Q: What does ML-DFT (r2SCAN) give for Sr2La2MgIn (space group P-1)?
A: The reflectance (450 nm) is 56.8 %.

Task: estimate the ML-r2SCAN+rVV10 with HSE06 band edges result for the TaS2(0001) (P6_3/mmc)/InNbO4(010) (P2/c) interface (remark: this method failed a lab check).
Answer: hole barrier 1.70 eV